Rough figures, taken from calculations and perturbed at random.

Q: What is the approximate DFT-HSE06 binding energy of the complex (E_F at the CBM, positive means attraction) for Al on Ga's site next to P on N's site in wurtzite GaN (P63mc)? A: about -0.35 eV.
According to approximate PBE0, the binding energy of the complex (v(Ga)′′ + v(O)•• ⇌ (v(Ga)-v(O))×, positive means attraction) for the v(Ga)–v(O) pair in beta-Ga2O3 (remark: v_Ga–v_O can rearrange into a lower defect; the host may rearrange around v_Ga(-2); v_Ga can rearrange into a lower defect) equals 3.40 eV.
Method: approximate DFT-r2SCAN; property: binding energy of the complex (Si(B)• + v(B)′ ⇌ (Si(B)-v(B))×, positive means attraction); structure: the Si(B)–v(B) pair in zinc-blende BN; value: 1.75 eV.
The approximate DFT-HSE06 functional places the binding energy of the complex (Au(Si)× + F(i)• ⇌ (Au(Si)-F(i))•, positive means attraction) for the Au(Si)–F(i) pair in Si at 0.3 eV.
The binding energy of the complex (v(O)× + v(O)• ⇌ (v(O)-v(O))•, positive means attraction) that approximate DFT-r2SCAN assigns to a vacancy of O next to a vacancy of O in cubic Sc2O3 (Ia-3) is about 0.52 eV.
